Surrogate-model predictions

crystal; system; functional; remark; transition level below conduction band (0/-1) [eV]
m-HfO2; Lu_Hf-O_i associate; ML-HSE06; shallow levels aren't counted; 4.47